Estimates for ideal, clean interfaces

At the ML-r2SCAN+rVV10 level, tetragonal FeF<sub>2</sub>(101) covered by orthorhombic PtSi(011) (remark: this method failed a lab check: work of separation) shows an ideal work of separation of 1.16 J m⁻².
According to ML-r2SCAN+rVV10, tetragonal BaZrN<sub>2</sub>(001) covered by rhombohedral HgIn(10-14) (remark: this method failed a lab check: work of separation) has an ideal work of separation of 0.88 J m⁻².
According to ML-r2SCAN+rVV10, a film of Al(001) on Sr-terminated SrZrO<sub>3</sub>(010) (remark: this method failed a lab check: a work of adhesion's change between two substrates) has an ideal work of separation of 1.06 J m⁻².
According to ML-r2SCAN+rVV10, TaN(11-20) [P-6m2] covered by cubic HfMo<sub>2</sub>(110) has an ideal work of separation of 4.64 J m⁻².
According to ML-r2SCAN+rVV10, orthorhombic CrB(010) covered by cubic Co(100) has an ideal work of separation of 5.07 J m⁻².
At the ML-r2SCAN+rVV10 level, orthorhombic TiSi(001) covered by cubic Na(110) shows an ideal work of separation of 1.17 J m⁻².
At the ML-r2SCAN+rVV10 level, P4/mmm MnIr(110) on F-43m BN(110) (remark: this method failed a lab check: work of separation) shows an ideal work of separation of 2.55 J m⁻².
At the ML-r2SCAN+rVV10 level, P42/mnm TaO2(100) on Pm-3m Pd3Sn(110) shows an ideal work of separation of 1.49 J m⁻².
At the ML-r2SCAN+rVV10 level, Pm-3n Mo3Si(100) on Im-3m V(110) shows an ideal work of separation of 5.21 J m⁻².
According to ML-r2SCAN+rVV10, tetragonal NdOBr(001) covered by hexagonal Zr<sub>5</sub>Al<sub>3</sub>C(10-10) (remark: this method failed a lab check: work of separation) has an ideal work of separation of 0.45 J m⁻².
According to ML-r2SCAN+rVV10, orthorhombic NdScO<sub>3</sub>(100) covered by orthorhombic Bi<sub>2</sub>TeO<sub>5</sub>(100) has an ideal work of separation of 1.18 J m⁻².
According to ML-r2SCAN+rVV10, R32 Ni3S2(10-11) on R-3m NiCl2(0001) (remark: this method failed a lab check: work of separation) has an ideal work of separation of 0.32 J m⁻².
According to ML-r2SCAN+rVV10, Cmcm Nb2B3(010) on Pm-3m BaMoO3(100) has an ideal work of separation of 3.1 J m⁻².
According to ML-r2SCAN+rVV10, orthorhombic Sr<sub>3</sub>As<sub>4</sub>(110) covered by cubic Rh(100) (remark: this method failed a lab check: work of separation) has an ideal work of separation of 2.66 J m⁻².
According to ML-r2SCAN+rVV10, monoclinic Ni<sub>5</sub>Ge<sub>3</sub>(110) covered by tetragonal Nb<sub>3</sub>Si(100) has an ideal work of separation of 3.7 J m⁻².
At the ML-r2SCAN+rVV10 level, rhombohedral B(11-20) covered by hexagonal Ru(10-10) (remark: this method failed a lab check: work of separation) shows an ideal work of separation of 4.46 J m⁻².
At the ML-r2SCAN+rVV10 level, hexagonal MoP(0001) covered by rhombohedral Ni<sub>3</sub>C(10-14) shows an ideal work of separation of 4.78 J m⁻².
According to ML-r2SCAN+rVV10, rhombohedral Al<sub>2</sub>O<sub>3</sub>(11-23) covered by cubic Cu(111) (remark: this method failed a lab check: work of separation) has an ideal work of separation of 1.42 J m⁻².
According to ML-r2SCAN+rVV10, a film of TiAl(101) on ZrC(110) (remark: this method has passed no lab check, and failed one on pairs that react) has an ideal work of separation of 3.91 J m⁻².
According to ML-r2SCAN+rVV10, rhombohedral NaLuS<sub>2</sub>(10-14) covered by trigonal SiO<sub>2</sub>(10-10) has an ideal work of separation of 1.4 J m⁻².
According to ML-r2SCAN+rVV10, cubic Co(110) covered by hexagonal Ti<sub>2</sub>GaC(10-10) has an ideal work of separation of 2.44 J m⁻².
At the ML-r2SCAN+rVV10 level, hexagonal BaAg<sub>5</sub>(11-21) covered by tetragonal Ir<sub>3</sub>Si(001) shows an ideal work of separation of 2.87 J m⁻².
According to ML-r2SCAN+rVV10, I4/m Hf5Te4(110) on Fm-3m ThSe(100) has an ideal work of separation of 0.85 J m⁻².
According to ML-r2SCAN+rVV10, orthorhombic SrY<sub>2</sub>O<sub>4</sub>(100) covered by hexagonal Pt<sub>2</sub>Si<sub>3</sub>(0001) (remark: this method failed a lab check: work of separation) has an ideal work of separation of 1.3 J m⁻².